Zn$_3$Se$_2$S [Cc] by ML-DFT (r2SCAN) → cohesion energy 2.97 eV atom⁻¹